Learned estimates of DFT results for real and hypothetical materials (not calculations):

## Co3Sb/amorphous ZrO2 interface, with 4.5 interfacial O atoms per nm²
ML-r2SCAN meta-GGA results
remark: a learned potential made the glass
unrelaxed W_sep: 1.9 J/m²

## YSi (010) (CrB type) covered by Au (111)
ML-r²SCAN+rVV10 results
remark: this method failed a lab check
work of separation (WoS): 2.5 J/m²

## AgSbO3/SrSnO3 on Ba0.5Sr0.5TiO3(001)
an ML model of a dielectric-dependent hybrid + SOC results
remark: this method failed a lab check
conduction band discontinuity ΔEc (positive if higher in the second layer): 2.3 eV

## AlLiNaO2Te2Tl in P-1
ML-r2SCAN meta-GGA results
high-frequency dielectric constant ε∞: 6.1

## PdSeS in I213
ML-r²SCAN+rVV10 results
E_form: -0.3 eV per atom

## magnesium palladium silicide (MgPdSi2) in P2_1/m
ML-r2SCAN meta-GGA results
ρ(300 K): 23 uOhm cm

## F3NbO in P2_1/c, vacant fluorine site
ML-r²SCAN+rVV10 with HSE06 band edges results
remark: further charges may be stable
(+1/0) thermodynamic transition level above the valence band edge: 4.7 eV

## Hf8B5 in C2/m, (31-1) surface
ML-r2SCAN meta-GGA results
work function φ: 3.8 eV

## AgAu3Bi3Cs3Na2 in R-3m
ML-r²SCAN+rVV10 results
hole effective mass: 0.6 m_0

## stack of two GaNH3F3 monolayers
ML-r²SCAN+rVV10 results
remark: this method failed a lab check
interlayer separation energy: 0.54 J/m²

## MnCoRhN in Amm2
ML-r2SCAN meta-GGA results
estimated band gap: 0.0 eV

## amorphous Se73Sc27 oxynitride with 9% N
ML-r2SCAN meta-GGA results
remark: a learned potential made the glass
formation energy: -1.9 eV per atom

## Cs3IO3Te in P3, temperature: 300
ML-r2SCAN meta-GGA results
average lattice thermal conductivity κL at 300 K without isotope scattering (Boltzmann transport equation, r2SCAN): 0.4 W/mK

## amorphous Nb44Mg36Si20 oxide
ML-r²SCAN with HSE06's shift results
remark: a learned potential made the glass; this method failed a lab check
estimated Tauc gap: 4.5 eV

## melt-quenched amorphous Bi0.83Ba0.17Ox
ML-r2SCAN meta-GGA results
remark: a learned potential made the glass
static k value: 20

## melt-quenched amorphous In0.7Ta0.26Al0.04O1.76
ML-r²SCAN+rVV10 results
remark: a learned potential made the glass
Young's modulus: 105 GPa

## barium zirconium titanium oxide (Ba8ZrTi7O24) in I4mm, Va_{Ba} migration, ion charge: 2, path: the easiest
ML-r²SCAN on a learned potential's paths results
migration energy barrier: 4.4 eV

## amorphous Ge52Te8S40
ML-r²SCAN+rVV10 results
remark: a learned potential made the glass
ρ: 4.1 g/cc

## lanthanum iridium platinum silicide (LaIrPt2Si) in P4mm
ML-r2SCAN meta-GGA results
estimated band gap: 0.0 eV

## Mg19N10O2Si in P6_3/mmc
ML-r2SCAN meta-GGA results
estimated band gap: 0.8 eV

## Ce6AmO12 in R-3
ML-r²SCAN+U results
E_form: -3.7 eV per atom

## Ni host with Ca solute at T = 650 K
ML-r2SCAN meta-GGA results
Gibbs free energy of grain boundary segregation: -1.6 eV

## Cu2O14TeW3 in Fddd
ML-r2SCAN meta-GGA results
incompressibility: 123 GPa

## GeO5Y2 in P-1, temperature: 300
ML-r2SCAN meta-GGA results
average lattice thermal conductivity κL at 300 K without isotope scattering (Boltzmann transport equation, r2SCAN): 4 W/mK